We used a machine-learned model to estimate what the named method would give for every value below; these are not calculations or measurements. Some random noise has been added.

The estimated r2SCAN meta-GGA value of the segregation energy (negative when the best interface site is more stable than a site inside the semiconductor) for the manganese interstitial where Mo$_{3}$Si meets Ge(111) (remark: an idealized interface) is about -3.9 eV.
Modelling a defect pair of Cu at a substitutional site and the Mn interstitial in silicon-I with estimated HSE06 hybrid DFT, one finds that the association energy for neutral pair from neutral constituents (> 0 is attractive) is 2.30 eV.
What does estimated r2SCAN meta-GGA give for the relaxed separation energy per unit area of an interface holding sulfur at an areal density of 4.0 nm^-2 between Y(0001) and MgO(001) (remark: not checked against measurements)? 0.2 J/m^2.
The table lists the estimated HSE06 hybrid DFT Eb for neutral defects (positive = bound) for a Na interstitial defect paired with a missing N atom (Na(i)–v(N)) in β-trisilicon tetranitride as about 2.60 eV.
What does estimated HSE06 hybrid DFT give for the interstitial trapping energy (energy before capture minus energy after, neutral charge states throughout) of the complex formed when an extra molybdenum atom between lattice sites joins the BeV cluster in diamond cubic Si? 2.8 eV.
